Compound; Symmetry; Case; Theory; Result
RbCrBr3; C2/m; -; ML-r²SCAN+U+rVV10; E(next same-spin CB) − E(lowest CB) 0.93 eV
W-terminated WC (0001)–Tl (0001) interface; -; -; ML-r²SCAN+rVV10; interfacial distance 2.58 Å
RbMnVS4; C2/m; -; ML-r2SCAN meta-GGA; S-wave velocity VS 1.86 km s⁻¹
NiCr(SeO4)2(10-11) surface; P-3m1; -; ML-r²SCAN+U; predicted surface band gap 0.86 eV
ZnFe2Te4(123) surface; I-4; -; ML-r²SCAN+rVV10; energy of occupied surface states above the valence band maximum 0.156 eV
potassium chloroplatinate (K2PtCl6); Fm-3m; at 300 K; ML-r²SCAN+rVV10; phonon thermal conductivity 0.74 W/mK
AgCaGaS3; Cm; -; ML-r²SCAN+rVV10 and r²SCAN; maximum energy harvesting figure of merit 3.21 GPa
CuZn2GaO4; I-42m; -; ML-r²SCAN+rVV10; predicted SOC-corrected minimum direct gap 0.16 eV